Surrogate-model predictions

crystal & space group & system & method & remark & result \\
\hline
polar orthorhombic HfO2 & Pca21 & nearest-neighbour configuration of the Se-on-O substitution and the Y_Hf substitutional defect & ML-predicted HSE06 & shallow levels aren't counted & transition level above valence band (+5/+3) 0.82 eV \\
wurtzite GaN & P63mc & 1NN complex of interstitial F with Sn on the Ga sublattice & estimated HSE06 & - & reaction energy gain for Sn_Ga(+1) + F_i(+1) → Sn_Ga–F_i(+2) -0.59 eV \\
SiC & F-43m & Sr hopping via vacancies, 3C, on C's site, paired with a vacancy of C, charge +2 & ML-r2SCAN & - & migration enthalpy 4.63 eV \\
Al2O3 & - & interstitial Mn atoms in the +2 charge state, corundum & ML-estimated r2SCAN & - & migration enthalpy 3.53 eV \\